Estimates, from a fitted model

# ML-estimated transverse sound speed [km/s]
Ca4Al2N: 3.8
Cu2Ga0.06Ge0.94Se3 [#44]: 2.0
Ba0.2Sr0.8As2Fe2: 2.5
Na2LiGaN2: 3.8
PPd2I3Cl4: 1.3
Ba0.92Ni4Sb8.25Sn3.75: 2.4
MnAuC4: 2.4
H1.6F0.4: 1.5
CaMg2P2: 4.3
Ag2S0.92Se0.08: 1.1
MgSb2Si: 2.3
Y0.25Er0.75: 1.9
KBeSb: 2.6
Ba0.92Co4Sb6.71Sn5.29: 2.6
Sr(HO)2: 2.5
SiSnHg2As4: 2.0
Mg2YGaTe5: 1.9
In2Hf2O7: 3.3
Mn2AlO [P63/mmc]: 3.7
NNaZn: 3.5
LaSnAg: 2.2
Ca3GaAs3: 2.8
Sn0.5In0.5S: 2.0
LiScSe2: 2.7